- NiZr₄As [No. 124], V_Zr⁰ defect, at the Zr-rich extreme: ML-r2SCAN defect formation energy 2.80 eV
- NbV [No. 2], v_V⁰ defect, at the V-rich extreme: ML-r2SCAN defect formation energy 2.54 eV
- RhCuBa₃Rb₃S₆ [No. 5], V_S⁰ defect, at the S-rich extreme: ML-r2SCAN defect formation energy 3.11 eV
- Ca5Cd3O8 [R-3m], neutral O vacancy, O-rich: ML-r2SCAN defect formation energy 4.91 eV
- AlMnSi [No. 129], V_Si⁰ defect, at the Si-rich extreme: ML-r2SCAN defect formation energy 2.69 eV
- BeAgLiSiS₄ [No. 82], V_Si⁰ defect, at the Si-rich extreme: ML-r2SCAN defect formation energy 5.21 eV
- TiBaO₃ [No. 160], V_O⁰ defect, at the O-rich extreme: ML-r²SCAN+U defect formation energy 5.58 eV
- GaPtLa [No. 189], V_Pt⁰ defect, at the Pt-rich extreme: ML-r2SCAN defect formation energy 2.52 eV
- Tl3Ag12PI15Br3 [P-1], neutral I vacancy, I-rich: ML-r²SCAN+rVV10 defect formation energy 1.55 eV
- Ir₇Fe [No. 69], V_Ir⁰ defect, at the Ir-rich extreme: ML-r2SCAN defect formation energy 1.76 eV
- Ca₁₄Ge₁₉ [No. 167], V_Ca⁰ defect, at the Ca-rich extreme: ML-r2SCAN defect formation energy 2.33 eV
- Ti₂Al₃LaSr₂O₁₂ [No. 142], V_O⁰ defect, at the O-rich extreme: ML-r²SCAN+rVV10 defect formation energy 6.45 eV
- Ir₇Y₃B₂ [No. 166], V_Y⁰ defect, at the Y-rich extreme: ML-r2SCAN defect formation energy 3.69 eV
- Ru₂CeBa₃O₉ [No. 15], V_O⁰ defect, at the O-rich extreme: ML-r2SCAN defect formation energy 3.77 eV
- InLiSi₂O₆ clinopyroxene, V_O⁰ defect, at the O-rich extreme: ML-r2SCAN defect formation energy 5.26 eV
- ScMgLaSrO₆ [No. 129], V_O⁰ defect, at the O-rich extreme: ML-r²SCAN+rVV10 defect formation energy -0.18 eV
- AuIn2 [P63/mmc], neutral In vacancy, In-rich: ML-r2SCAN defect formation energy 0.89 eV
- tau7-Al₃Fe₂Si₃, V_Fe⁰ defect, at the Fe-rich extreme: ML-r2SCAN defect formation energy 2.15 eV
- LaPdBi [P63/mmc], neutral Pd vacancy, Pd-rich: ML-r2SCAN defect formation energy 0.74 eV
- La6GaGe2 [Immm], neutral La vacancy, La-rich: ML-r2SCAN defect formation energy 1.35 eV
- C₁₆H₁₀CrO₆S [No. 11], V_C⁰ defect, at the C-rich extreme: ML-r²SCAN+rVV10 defect formation energy 0.14 eV
- La₂Nb₁₁Zn₆Si₈Sn₃ [No. 123], V_Zn⁰ defect, at the Zn-rich extreme: ML-r2SCAN defect formation energy 1.26 eV
- In4GeSe4 [Pa-3], neutral Ge vacancy, Ge-rich: ML-r2SCAN defect formation energy 2.85 eV
- RbAs₄O₉ [No. 85], V_O⁰ defect, at the O-rich extreme: ML-r²SCAN+U defect formation energy 1.88 eV